Estimates for ideal, clean interfaces

Calculations on Fm-3m Co(111) on Cmcm Nb2B3(111) with surrogate r2SCAN+rVV10 yield a work of separation per unit area of 3.9 J/m^2.
Calculations on Pm-3m VRh3(100) on Pm-3m SrHg(100) with surrogate r2SCAN+rVV10 yield a work of separation per unit area of 3.1 J/m^2.
With surrogate r2SCAN+rVV10, we obtain for Rh(001) on a PtSi(111) (MnP structure) substrate (remark: this method has passed no lab check, and failed one on pairs that react) an interface separation energy of 4.3 J/m^2.
Calculations on hexagonal AuSn(10-11) on rhombohedral BaTiF$_6$(11-20) with surrogate r2SCAN+rVV10 (remark: this method failed a lab check: work of separation) yield a work of separation per unit area of 0.3 J/m^2.